- Se89As7P4 glass: ML-r2SCAN+rVV10 (remark: a learned potential made the glass) Young's modulus E 12 GPa
- Ti0.78Si0.22O2 glass: ML-r2SCAN+rVV10 (remark: a learned potential made the glass) Young's modulus E 101 GPa
- C49Nb26Sr25 glass (mass density 2.801 g cm⁻³): ML-r2SCAN+rVV10 (remark: a learned potential made the glass) Young's modulus E 123 GPa
- Al2O3-doped TeO2 glass (16.3 mol% Al2O3): ML-r2SCAN+rVV10 (remark: a learned potential made the glass) Young's modulus E 52 GPa
- Te80Ge11As9 glass: ML-r2SCAN+rVV10 (remark: a learned potential made the glass) Young's modulus E 19 GPa
- Se56Ge30Te14 glass: ML-r2SCAN+rVV10 (remark: a learned potential made the glass) Young's modulus E 16 GPa
- amorphous Ti79Si10Zr11: ML-r2SCAN (remark: a learned potential made the glass; the modulus is about 15% above a fully relaxed glass's) Young's modulus E 100 GPa
- amorphous Fe64Si27P9: ML-r2SCAN (remark: a learned potential made the glass; the modulus is about 15% above a fully relaxed glass's) Young's modulus E 166 GPa
- non-crystalline Fe71Hf15W9P5: ML-r2SCAN (remark: a learned potential made the glass; the modulus is about 15% above a fully relaxed glass's) Young's modulus E 140 GPa
- ZrO2-TiO2-SiO2 glass (26 mol% TiO2 and 19 mol% SiO2, balance ZrO2): ML-r2SCAN+rVV10 (remark: a learned potential made the glass) Young's modulus E 118 GPa
- GeO2-TiO2-ZrO2-Ta2O5 glass (21.6 mol% TiO2, 10.3 mol% ZrO2 and 3.1 mol% Ta2O5, balance GeO2): ML-r2SCAN+rVV10 (remark: a learned potential made the glass) Young's modulus E 62 GPa
- amorphous Ti69Y31 oxide: ML-r2SCAN+rVV10 (remark: a learned potential made the glass) Young's modulus E 122 GPa
- In2O3-SnO2-GeO2 glass (39.1 mol% SnO2 and 4.7 mol% GeO2, balance In2O3): ML-r2SCAN+rVV10 (remark: a learned potential made the glass) Young's modulus E 112 GPa
- amorphous Ge4S50Te46: ML-r2SCAN+rVV10 (remark: a learned potential made the glass) Young's modulus E 16 GPa
- amorphous Hf89Fe11 oxide: ML-r2SCAN+rVV10 (remark: a learned potential made the glass) Young's modulus E 145 GPa
- B2O3-P2O5-SiO2 glass (32.3 mol% B2O3 and 29 mol% P2O5, balance SiO2): ML-r2SCAN+rVV10 (remark: a learned potential made the glass) Young's modulus E 48 GPa
- amorphous Nb72Hf28: ML-r2SCAN (remark: a learned potential made the glass; the modulus is about 15% above a fully relaxed glass's) Young's modulus E 91 GPa
- GeO2-In2O3-ZnO glass (24.8 mol% ZnO and 24.2 mol% In2O3, balance GeO2): ML-r2SCAN+rVV10 (remark: a learned potential made the glass) Young's modulus E 90 GPa
- Rh51As32S17 glass: ML-r2SCAN+rVV10 (remark: a learned potential made the glass) Young's modulus E 81 GPa
- Se66Te32Sb2 glass: ML-r2SCAN+rVV10 (remark: a learned potential made the glass) Young's modulus E 15 GPa
- amorphous Hf76Zr24 oxynitride with 50% N: ML-r2SCAN+rVV10 (remark: a learned potential made the glass) Young's modulus E 162 GPa
- amorphous Al58H30N12 at 1.992 g/cm³: ML-r2SCAN+rVV10 (remark: a learned potential made the glass) Young's modulus E 86 GPa
- Se46Te44Ga10 glass: ML-r2SCAN+rVV10 (remark: a learned potential made the glass) Young's modulus E 19 GPa
- amorphous Sn77Se23 oxide: ML-r2SCAN+rVV10 (remark: a learned potential made the glass) Young's modulus E 98 GPa
- Hf62Al21S17 glass: ML-r2SCAN+rVV10 (remark: a learned potential made the glass) Young's modulus E 118 GPa
- SiO2-HfO2-Al2O3-Y2O3 glass (36.1 mol% HfO2, 5.5 mol% Al2O3 and 3.8 mol% Y2O3, balance SiO2): ML-r2SCAN+rVV10 (remark: a learned potential made the glass) Young's modulus E 91 GPa
- amorphous Zn67In27Sn6 oxide: ML-r2SCAN+rVV10 (remark: a learned potential made the glass) Young's modulus E 100 GPa
- amorphous Sn65Ga19W16 oxide: ML-r2SCAN+rVV10 (remark: a learned potential made the glass) Young's modulus E 110 GPa
- Se48Te38Zr14 glass: ML-r2SCAN+rVV10 (remark: a learned potential made the glass) Young's modulus E 21 GPa
- amorphous Si51N49 at 2.558 g/cm³: ML-r2SCAN+rVV10 (remark: a learned potential made the glass) Young's modulus E 188 GPa
- P2O5-SrO-HfO2 glass (32.4 mol% SrO and 20.6 mol% HfO2, balance P2O5): ML-r2SCAN+rVV10 (remark: a learned potential made the glass) Young's modulus E 54 GPa
- Ti57B43 glass: ML-r2SCAN (remark: a learned potential made the glass; the modulus is about 15% above a fully relaxed glass's) Young's modulus E 204 GPa